Estimates, from a fitted model

For each compound: ML-estimated refractive index; ML-estimated energy gap [eV]; ML-estimated thermal conductivity [W/(m K)]; ML-estimated volume per atom [Å³ per atom]; ML-estimated formation enthalpy [eV atom⁻¹]
Y3Al5S12 2.36 3.41 2.65 21 -1.7
Pb2CN2O3 2.25 3.05 1.51 15.5 -0.69
Zn3TiO4F2 1.98 3.57 2.45 11.2 -2.5
NaBaCl3(H2O)2 1.60 6.78 0.90 16.1 -1.7
CsGaTiSe4 (Pbcm, orthorhombic) 2.49 1.62 0.78 30 -1.2
SrZrSi2S7 2.37 2.74 0.97 23 -1.4
SrGd0.1Y0.9O4B 1.78 6.10 2.40 13.2 -3.4
CoBAs2HPbO9 1.89 3.26 1.62 11.7 -1.6